crystal; space group; case; functional; remark; result
CaGeO3; Pnma; Pr on Ca's site, in the growth that favours it most; ML-r²SCAN with HSE06 band edges; further charges may be stable; defect formation energy at mid-gap -1.07 eV
MgRh2O4(110)/Ca4P2O(101); -; -; ML-r²SCAN+rVV10; this method failed a lab check; separation work 2.89 J/m²
Nb2TiB2; P4/mbm; (211) facet; ML-RPBE; -; adsorption energy of atomic oxygen at the GGA-RPBE level -2.59 eV
a-SiO2/a-HfO2 interface with Sr–In oxide interlayer (cation ratio 50:50); -; -; ML-r2SCAN; "a learned potential made the glass; this method failed a lab check; the HfO2 is largely crystalline"; gate threshold voltage shift -0.777 V
Ba3Sc2P4; Pnma; P vacancy, in the growth that favours it most; ML-r²SCAN with HSE06 band edges; further charges may be stable; defect formation energy at mid-gap 0.67 eV
Zn2SnSiAs4; I-4; Sb on Sn's site, in the growth that favours it most; ML-r²SCAN with HSE06 band edges; further charges may be stable; defect formation energy at mid-gap 0.74 eV
Re(0001) deposited on NaTaO3(010); -; -; ML-r²SCAN+rVV10 with HSE06 band edges; -; n-SBH 0.34 eV
Li17B15O16; Cmm2; (101) surface; ML-r2SCAN; -; γ_surf 0.84 J/m²
Y3Au2 on O-terminated diamond(110); -; -; ML-r²SCAN with HSE06 band edges; this method failed a lab check; n-SBH 3.54 eV
ZrHf2C3; P-3m1; -; ML-r2SCAN; -; bulk modulus B0 240 GPa
Mn6NdGe6; P6/mmm; -; ML-r2SCAN; 4f levels left out; estimated bandgap energy 0.00 eV
Ti3Ta3Ge2Si; I4/m; -; ML-r2SCAN; -; plasma frequency ωp 2.86 eV
CoS2(100)/SrMg(110); -; -; ML-r²SCAN+rVV10; this method failed a lab check; separation work 2.01 J/m²
Mg3PN; P4/mbm; -; ML-HSE06; -; high-frequency dielectric constant ε∞ 7.62
Cs2ScCuBr6; Fm-3m; -; ML-HSE06; -; estimated bandgap energy 3.41 eV
BiCdS2Br; C2/m; (100) surface, from the bulk band edges; ML-r2SCAN; -; VBM depth below vacuum 6.44 eV
InTe3; P21/m; -; ML-HSE06; -; estimated bandgap energy 0.00 eV
P-copper(I) tetrathiomolybdate; -; Co dopant on a Cu site (Co_Cu); ML-DD-RSH-CAM; further charges may be stable; (0/+) donor level above the valence band 0.91 eV
TaIr3 contact on CdZnTe2(110); -; -; ML-r2SCAN; -; interfacial energy σ 1.59 J/m²
Hf2InSbRhAu; P1; -; ML-r²SCAN0; -; static dielectric constant 21.2
RhLiSb; F-43m; (331) facet; ML-r²SCAN+rVV10; -; γ_surf 1.05 J/m²
Pn-3m Cu2O(110) on P-1 In4Sn3O12(001); -; -; ML-r²SCAN+rVV10 with HSE06 band edges; -; ΔEv (film relative to the substrate) 2.38 eV
Rb2InHfV3O12; P213; -; ML-r²SCAN+U+rVV10; -; hole mass 11.6 m0
Ta2Ca4O9; P-3c1; -; ML-r2SCAN; -; lattice contribution to the thermal conductivity at room temperature (directional average, single isotope per element, r2SCAN + BTE) 4.9 W/(m K)
non-crystalline lead aluminum oxide (Al/(Pb+Al) = 0.49); -; -; ML-r²SCAN+rVV10; a learned potential made the glass; elastic modulus 51.1 GPa
amorphous 81HfO2·13ZrO2·6MgO; -; -; ML-r²SCAN+rVV10; a learned potential made the glass; ρ 8.76 g cm⁻³
Pt3Nb5; Cmmm; -; ML-r2SCAN; -; formation energy from the elements -0.49 eV per atom
ScSbTe3; Pnma; H dopant on a Te site (H_Te), in the growth that favours it most; ML-r²SCAN+rVV10 with HSE06 band edges; further charges may be stable; defect formation energy at mid-gap 1.45 eV
BaSiP2O8; C2/m; Ge dopant on a Si site (Ge_Si), in the growth that favours it most; ML-r²SCAN with HSE06 band edges; further charges may be stable; defect formation energy at mid-gap 0.08 eV
Bi2Te; Cmcm; -; ML-PBEsol with spin–orbit coupling; -; ρ(300 K) 37.6 μΩ-cm
ML MoSi2N4/IrO2(110); -; -; ML-r²SCAN+rVV10; -; energy per unit area to separate the interface into unrelaxed slabs 0.51 J/m²
Co2ZnV7N3; Cm; -; ML-r2SCAN; -; plasma frequency ωp 1.59 eV